- rhombohedral HgGaSbSe [R3m]: ML-r²SCAN with spin–orbit coupling SOC-induced valence-band spin splitting 2.17 meV